tetragonal In₄SiSb₂Te in I4̄2m, In monovacancy, defect formation energy minimized over growth conditions by ML-r²SCAN+rVV10 with HSE06 band edges (remark: further charges may be stable) → defect formation energy at mid-gap 2.3 eV
triclinic Sc₂ZrSnO₆ in P1̄, Zr monovacancy by ML-DD-RSH-CAM (remark: further charges may be stable) → charge-state transition level (0/+) referenced to the VBM 0.7 eV
orthorhombic Fe₃PaO₈ in Cmmm by ML-r²SCAN+U → B0 179 GPa
Ga₀.₄₃₇₅Al₀.₅₆₂₅As/GaAs interface, coherently strained to (110)-oriented GaAs by ML-HSE06 + spin-orbit coupling (remark: this method failed a lab check) → Ev(Al₀.₅₆₂₅Ga₀.₄₃₇₅As) - Ev(GaAs) -0.3 eV